Ag2ScGaS4 (I-4) by ML-r2SCAN+rVV10 and r2SCAN -> largest piezoelectric energy harvesting (PEH) figure of merit 1.72 GPa
Zn2Au2O3 (P21/c) by ML-DFT-r2SCAN -> second-order elastic constant C12 91 GPa
YMgTi2As2 (P-1) by ML-DFT-r2SCAN -> second-order elastic constant C12 61 GPa
MnInTcAgRu4 (R3) by ML-DFT-r2SCAN -> interband part of Im ε(ω) at a photon energy of 0.75 eV 69
La3Tm5Cu8Bi2O12 (Pnma) by ML-r2SCAN+U (remark: 4f moments left out) -> logarithmic volume derivative of the magnetic moment 0.44
Ta2Ni3Zn (P63/mmc) by ML-DFT-r2SCAN -> average speed of sound 3.07 km s⁻¹
Pd6Rh2Ge (R-3m) by ML-DFT-r2SCAN -> interband part of Im ε(ω) at a photon energy of 0.75 eV 83
MgNi5As3 (Cmcm) by ML-DFT-r2SCAN -> interband part of Im ε(ω) at a photon energy of 3 eV 9.6